Estimated by a model fitted to DFT

P63/mmc Lu(0001) on Fm-3m NaCl(100) | estimated r²SCAN+rVV10 (remark: this method failed a lab check: work of separation) | work of separation: 0.48 J/m²
ZnF2(100)/Te3SeO8(001) interface | estimated r²SCAN+rVV10 | work of separation: 0.41 J/m²
SrS(100)/AlN(10-10) interface | estimated r²SCAN+rVV10 | work of separation: 0.81 J/m²
Ta2Si(101)/Al(111) interface | estimated r²SCAN+rVV10 | work of separation: 3.53 J/m²
CoSn2(110)/Fe3Al(111) interface | estimated r²SCAN+rVV10 | work of separation: 3.52 J/m²
FePd(001)/RuSi(100) interface | estimated r²SCAN+rVV10 (remark: this method failed a lab check: work of separation) | work of separation: 4.7 J/m²
V3S(100)/LaTe(100) interface | estimated r²SCAN+rVV10 | work of separation: 2.01 J/m²
Ca3VN3(010)/MgMoN2(0001) interface | estimated r²SCAN+rVV10 | work of separation: 1.58 J/m²
In(001)/P(010) interface | estimated r²SCAN+rVV10 (remark: this method failed a lab check: work of separation) | work of separation: 0.47 J/m²
HfSi(210)/Al(111) interface | estimated r²SCAN+rVV10 | work of separation: 2.17 J/m²
P63/mmc Ho(0001) on Fd-3m ZrW2(110) | estimated r²SCAN+rVV10 | work of separation: 3.84 J/m²
Fm-3m Pd(100) on P41212 SiO2(100) | estimated r²SCAN+rVV10 (remark: this method failed a lab check: work of separation) | work of separation: 2.09 J/m²
Y5Ge3(10-10)/YF3(010) interface | estimated r²SCAN+rVV10 (remark: this method failed a lab check: work of separation) | work of separation: 1.16 J/m²
TaSb2(10-1)/V(100) interface | estimated r²SCAN+rVV10 | work of separation: 2.97 J/m²
ThO2(111)/ZnSe(111)A interface | estimated r²SCAN+rVV10 | work of separation: 0.88 J/m²
Fd-3m Ti2C(110) on C2/m CuAl(11-2) | estimated r²SCAN+rVV10 | work of separation: 4.07 J/m²
TaIr3(100)/InP(100) interface | estimated r²SCAN+rVV10 (remark: this method failed a lab check: work of separation) | work of separation: 3.53 J/m²
Cmce CoGe2(110) on P63/mmc Mg(0001) | estimated r²SCAN+rVV10 | work of separation: 2.05 J/m²
F-43m ZnTe(110) on P-4m2 InGaAs2(001) [zincblende (100)] | estimated r²SCAN+rVV10 | work of separation: 0.49 J/m²
RhSi(110)/BaAu2P4(001) interface | estimated r²SCAN+rVV10 (remark: this method failed a lab check: work of separation) | work of separation: 1.78 J/m²
Ta2AlC(0001)/SnSe2(0001) interface | estimated r²SCAN+rVV10 (remark: this method failed a lab check: work of separation) | work of separation: 3.64 J/m²
PtSn2(110)/Sb2Se3(100) interface | estimated r²SCAN+rVV10 (remark: this method failed a lab check: work of separation) | work of separation: 0.45 J/m²
P63/mmc PtSb(10-10) on I4/mcm Cr5B3(101) | estimated r²SCAN+rVV10 | work of separation: 2.91 J/m²
F-43m InP(100) on I-42m Cu2ZnGeS4(001) | estimated r²SCAN+rVV10 | work of separation: 0.93 J/m²